According to ML-r2SCAN, amorphous Fe50Ni37P13 (remark: a learned potential made the glass) has a density ρ of 7.8 g/cm³. At the ML-r2SCAN level, the ScNiGa₂/In₂AsP(110) metal-semiconductor junction shows an interfacial energy of 0.4 J/m². At the ML-r2SCAN level, Zr₈Ge₃N₄ (201̄) (space group C2/m) shows a γ_surf of 1.4 J/m². According to ML-r2SCAN, Hf9Sc9Ta7Ti7N48 (space group C2) has a mean linear CTE at 300 K of 7 ppm/°C. According to ML-r2SCAN+rVV10, cubic BaF₂(110)/monoclinic Ag₂SiS₃(101̄) (remark: this method failed a lab check) has a work of interfacial separation of 0.4 J/m². According to ML-r2SCAN+rVV10, ordered Ta₀.₅Nb₁.₅O₅ (space group C222) has an isotopically pure average lattice thermal conductivity at 300 K (r2SCAN, BTE) of 4 W/m·K. At the ML-r2SCAN on a learned potential's paths level, Geᵢ migration in Ta₄GeC₃ (space group P6₃/mmc) (path: the easiest) shows a migration barrier of 0.4 eV. At the ML-r2SCAN level, a single Rb ↔ Nb site swap in Rb₇NbO₆ (space group R3) (charge: 0) shows an antisite pair formation energy (nearby sites) of 2.9 eV. According to ML-r2SCAN, Fe₆₂Cu₁₅Cr₄B₁₉ metallic glass (at.%) (remark: a learned potential made the glass; the modulus is about 15% above a fully relaxed glass's) has an E-modulus of 156 GPa. At the ML-r2SCAN+rVV10 level, ScTiSbO₆ (space group P6₃/m) shows an effective mass (holes) of 3.1 m0. According to ML-r2SCAN with HSE06's shift, a-GeO₂–Ga₂O₃–ZrO₂ (67.9 mol% GeO₂, 19 mol% Ga₂O₃, 13.1 mol% ZrO₂) (remark: a learned potential made the glass; this method failed a lab check) has a predicted Tauc gap of 4.3 eV. According to ML-r2SCAN+rVV10, a-In₂₇Te₁₀S₆₃ (at.%) (remark: a learned potential made the glass) has an E-modulus of 31 GPa.